Machine-learning estimates, not calculations

With surrogate r2SCAN meta-GGA, we obtain for vacancy-mediated I diffusion on the As sublattice in gallium arsenide (GaAs) (space group F-43m) (zinc-blende, charge state +3) a migration barrier of 2.69 eV.

Calculations on the Na_i–Ga_Si center in zircon-type hafnium silicate with surrogate HSE06 hybrid DFT (remark: shallow levels aren't counted) yield a (2−/0) defect level above the top of the valence band of 6.35 eV.

Calculations on vacancy-mediated Lu diffusion on the C sublattice in tantalum carbide (TaC) (space group Fm-3m) (rock-salt) with ML-r2SCAN meta-GGA yield a migration barrier of 5.98 eV.

With estimated HSE06 hybrid DFT, we obtain for the Zn_Al–Na_Al center in corundum (alumina) a binding energy for (Na_Al-Zn_Al)^{0} formed from Na_Al^{0} + Zn_Al^{0} (positive if bound) of 0.68 eV.

With ML-predicted HSE06 hybrid DFT, we obtain for the Y_Si–B_Si center in low quartz (silica) a binding energy for (B_Si-Y_Si)^{2-} formed from B_Si^{-} + Y_Si^{-} (positive if bound) of -0.58 eV.

With ML-estimated HSE06 hybrid DFT, we obtain for the Ni_i–Zn_Si center in 4H-silicon carbide a binding energy for (Zn_Si-Ni_i)^{+} formed from Zn_Si^{0} + Ni_i^{+} (positive if bound) of 1.54 eV.

With ML-predicted r2SCAN meta-GGA, we obtain for S interstitial migration in yttrium oxide (Y2O3) (space group Ia-3) (bixbyite, charge state -2) a migration barrier of 1.71 eV.

Calculations on La migration by the vacancy mechanism in Sc2O3 (space group Ia-3) (bixbyite, on Sc's site, paired with a vacancy of Sc, charge -3) with ML-predicted r2SCAN meta-GGA yield a migration barrier of 2.8 eV.

With ML-HSE06 hybrid DFT, we obtain for the C_Zn–C_Zn center in wurtzite zinc oxide (remark: shallow levels aren't counted) a (2+/4+) defect level below the bottom of the conduction band of 1.43 eV.

Calculations on the Sn_Ga–Cl_P center in 3C-gallium phosphide with ML-estimated HSE06 hybrid DFT yield a binding energy for (Cl_P-Sn_Ga)^{+} formed from Cl_P^{0} + Sn_Ga^{+} (positive if bound) of 0.56 eV.

With estimated HSE06 hybrid DFT, we obtain for the Cu_i–Be_Si center in diamond cubic silicon a binding energy for neutral pair from neutral constituents (positive if bound) of 2.17 eV.

With ML-predicted HSE06 hybrid DFT, we obtain for the Ti_W–Si_W center in 2H-tungsten diselenide (space group P63/mmc) a binding energy for Fermi energy at the conduction band edge (positive if bound) of -1.39 eV.

With surrogate HSE06 hybrid DFT, we obtain for the Y_Be–Lu_Be center in wurtzite beryllium oxide (remark: shallow levels aren't counted) a (2−/−) defect level above the top of the valence band of 8.62 eV.

With ML-estimated HSE06 hybrid DFT, we obtain for W interstitial migration in aluminum arsenide (AlAs) (space group F-43m) (zinc-blende, charge state 0) a migration barrier of 1.72 eV.

Calculations on the Na_i–Si_Ga center in CuAu-I ordered InGaAs2 (atomically ordered alloy) with ML-predicted HSE06 hybrid DFT yield a binding energy for Fermi energy at the conduction band edge (positive if bound) of -0.37 eV.

Calculations on the N_i–Be_In center in bixbyite indium oxide with estimated HSE06 hybrid DFT yield a binding energy for (Be_In-N_i)^{+} formed from Be_In^{-} + N_i^{2+} (positive if bound) of 2.26 eV.

With surrogate r2SCAN meta-GGA, we obtain for Ni migration by the interstitial mechanism in TiO2 (space group I41/amd) (anatase, charge +1) a migration barrier of 0.65 eV.

Calculations on the Zn_Sn–Lu_Sn center in rutile tin dioxide with ML-HSE06 hybrid DFT yield a binding energy for (Lu_Sn-Zn_Sn)^{3-} formed from Lu_Sn^{-} + Zn_Sn^{2-} (positive if bound) of -0.64 eV.

With estimated HSE06 hybrid DFT, we obtain for the Mg_In–F_P center in zinc-blende indium phosphide a binding energy for neutral pair from neutral constituents (positive if bound) of 1.93 eV.

With ML-HSE06 hybrid DFT, we obtain for the O_i–Ga_Hf center in HZO (HfZrO4) (space group Pc) (atomically ordered alloy) (remark: shallow levels aren't counted) a (−/+) defect level above the top of the valence band of 1.3 eV.

Calculations on the N_i–Cd_Ga center in wurtzite gallium nitride with ML-predicted HSE06 hybrid DFT (remark: shallow levels aren't counted) yield a (+/2+) defect level above the top of the valence band of 0.79 eV.

Calculations on the La_Hf–As_O center in monoclinic hafnium oxide (space group P21/c) with surrogate HSE06 hybrid DFT yield a binding energy for (As_O-La_Hf)^{0} formed from As_O^{+} + La_Hf^{-} (positive if bound) of 0.83 eV.

With ML-estimated HSE06 hybrid DFT, we obtain for the Zn_W–Al_W center in 2H-tungsten disulfide (space group P63/mmc) a binding energy for neutral pair from neutral constituents (positive if bound) of 0.57 eV.

Calculations on P on Si's site next to Sb on Si's site in β-Si3N4 (space group P63/m) with ML-HSE06 hybrid DFT (remark: shallow levels aren't counted) yield a (0/2+) defect level above the top of the valence band of 2.71 eV.